Estimates, from a fitted model

Columns: ML-estimated a-axis lattice constant [nm]; ML-estimated formation enthalpy [eV/atom]; ML-estimated elastic modulus E [GPa]
RbMgSiO₃F [P6̄2m] 0.5945 -3.14 107
CeTeH₃CO₇ [P4₁] 0.719 -1.78 65
Eu₃GaN [Pm3̄m] 0.4910 -0.80 77
Eu2Br2C [R-3m] 0.4555 -1.46 36.4
Al₂B₈Br₃Ca₄NaO₁₈ [P4₂nm] 1.097 -2.90 93
ScN0.696I0.174O0.1 [Fm-3m] 0.5801 -2.06 238
Al₄IrCuCo₂ [R3̄m] 0.4926 -0.59 242
Fe₅B₂Pt₃ [P4/mbm] 0.881 -0.25 199